Task: estimate the ML-r²SCAN result for a neutral oxygen-site vacancy in Sr6MgFe2RuO14 [No. 85] (O-rich).
Answer: formation enthalpy 0.75 eV

Q: What does ML-r²SCAN give for a neutral tin-site vacancy in Ga3Sn4 [No. 166] (Sn-rich)?
A: The formation enthalpy is 0.54 eV.

Task: estimate the ML-r²SCAN result for a neutral Ir vacancy in Y2IrB6 [Pbam] (Ir-rich).
Answer: formation enthalpy 2.79 eV

Task: estimate the ML-r²SCAN result for a neutral nitrogen-site vacancy in Li2B5C2N3 [No. 20] (N-rich).
Answer: formation enthalpy 7.00 eV

Q: What does ML-r²SCAN give for a neutral rhodium-site vacancy in Co2Ni5Rh5 [No. 12] (Rh-rich)?
A: The formation enthalpy is 1.58 eV.

Q: What does ML-r²SCAN give for a neutral Se vacancy in IrOSe [I4/mmm] (Se-rich)?
A: The formation enthalpy is 2.32 eV.

Q: What does ML-r²SCAN give for a neutral oxygen-site vacancy in Zn3Mn3(AsO4)4 [No. 14] (O-rich)?
A: The formation enthalpy is 2.07 eV.

Q: What does ML-r²SCAN give for a neutral Si vacancy in ScRuIrSi2 [I-4m2] (Si-rich)?
A: The formation enthalpy is 3.84 eV.

Q: What does ML-r²SCAN give for a neutral S vacancy in LiScSeS [P3m1] (S-rich)?
A: The formation enthalpy is 4.69 eV.

Task: estimate the ML-r2SCAN+rVV10 result for a neutral cesium-site vacancy in Cs9In10Sn6Sb10 [No. 14] (Cs-rich).
Answer: formation enthalpy 2.06 eV

Task: estimate the ML-r²SCAN result for a neutral O vacancy in EuCu3Mn4O12 [Pm] (O-rich).
Answer: formation enthalpy 2.23 eV

Q: What does ML-r²SCAN give for a neutral oxygen-site vacancy in Sr3Hg2O5 [No. 71] (O-rich)?
A: The formation enthalpy is 1.79 eV.

Task: estimate the ML-r²SCAN result for a neutral yttrium-site vacancy in LaYAg2O4 [No. 166] (Y-rich).
Answer: formation enthalpy 13.20 eV

Task: estimate the ML-r²SCAN result for a neutral tin-site vacancy in Rh3SnBi2 [No. 63] (Sn-rich).
Answer: formation enthalpy 2.96 eV

Q: What does ML-r²SCAN give for a neutral Al vacancy in Zr4AlAgPd2Rh2 [I-4m2] (Al-rich)?
A: The formation enthalpy is 2.71 eV.

Q: What does ML-r2SCAN+U give for a neutral oxygen-site vacancy in ordered inverse spinel Mg2MnO4 (O-rich)?
A: The formation enthalpy is 4.19 eV.

Task: estimate the ML-r²SCAN result for a neutral Rh vacancy in Fe15Rh [Pm-3m] (Rh-rich).
Answer: formation enthalpy 2.62 eV

Task: estimate the ML-r2SCAN+U result for a neutral oxygen-site vacancy in LiCo11O12 [No. 12] (O-rich).
Answer: formation enthalpy 3.91 eV

Q: What does ML-r²SCAN give for a neutral calcium-site vacancy in Ca3CuPtO6 [No. 15] (Ca-rich)?
A: The formation enthalpy is 7.27 eV.

Task: estimate the ML-GGA-PBEsol result for a neutral scandium-site vacancy in Zr7Sc3N2 [No. 65] (Sc-rich).
Answer: formation enthalpy 2.67 eV

Q: What does ML-r²SCAN give for a neutral silicon-site vacancy in Mo5Si3 [No. 140] (Si-rich)?
A: The formation enthalpy is 2.37 eV.

Task: estimate the ML-r²SCAN result for a neutral tantalum-site vacancy in Ta5Si3 [No. 193] (Ta-rich).
Answer: formation enthalpy 1.48 eV

Task: estimate the ML-r²SCAN result for a neutral aluminum-site vacancy in BaAl3Si [No. 123] (Al-rich).
Answer: formation enthalpy 0.40 eV

Task: estimate the ML-r²SCAN result for a neutral aluminum-site vacancy in Sc2AlRu [No. 15] (Al-rich).
Answer: formation enthalpy 2.34 eV